# Output of a DFT surrogate for possibly hypothetical materials (not first-principles results)

Calculations on Y4B2O (C2/m) with ML-r2SCAN meta-GGA yield a plasma frequency of 2.4 eV.
Calculations on vacancy-mediated Np self-diffusion in Ba$_{6}$NpB$_{2}$N$_{8}$ (Immm, no. 71) (ion charge: 2, path: the easiest) with ML-r2SCAN on a learned potential's paths yield a barrier height for migration of 2.7 eV.
Calculations on Na$_{5}$Y$_{2}$Tm$_{3}$Se$_{4}$O$_{6}$ (P1, no. 1) (T/K = 300) with ML-r2SCAN meta-GGA yield an isotopically pure lattice thermal conductivity of 3.0 W m-1 K-1.
Calculations on ML PdS$_{2}$ contacted by Ni(111) with ML-r2SCAN+rVV10 with HSE06 band edges (remark: this method failed a lab check) yield a Schottky barrier to the conduction band of 0.8 eV.
With ML-r2SCAN with HSE06's shift, we obtain for amorphous Zr-Bi-Ti-O (cation ratio Zr:Bi:Ti = 41:34:25) (remark: a learned potential made the glass; this method failed a lab check) a predicted band gap energy by the Tauc method of 3.8 eV.
With ML-r2SCAN with HSE06 band edges, we obtain for a Rb interstitial in Rb$_{4}$CaAlCdF$_{11}$ (P2$_{1}$/m, no. 11) (remark: further charges may be stable) an acceptor level (0/-) above E$_{v}$ of 6.6 eV.
Calculations on R-3m Bi(0001) on F-43m VFeSb(100) with ML-r2SCAN+rVV10 with HSE06 band edges (remark: this method failed a lab check) yield a Schottky barrier to the conduction band of 0.6 eV.
Calculations on a Hf$_{5}$ZrN$_{6}$(10$\bar{1}$0) slab (P$\bar{3}$m1, no. 164) with ML-r2SCAN meta-GGA yield a work function Φ of 3.3 eV.